These calculated values have been blurred a little, so none is exact

crystal  symmetry  case  functional  location of ε(-1/-2) above the valence band edge [eV]
monoclinic HfO2  P21/c  W-on-Hf substitution immediately neighbouring Lu occupying one Hf site  approximate HSE06  5.43